Machine-learning estimates, not calculations

Formula; Symmetry; System; Method; Result
SiC; P63mc; La_C-V_C pair, q = +3, 4H; estimated HSE06; energy barrier for diffusion (excluding formation) 5.5 eV
ZnSe; -; interstitially diffusing As, q = +3, zinc-blende; ML-estimated HSE06; rate-limiting migration barrier 1.04 eV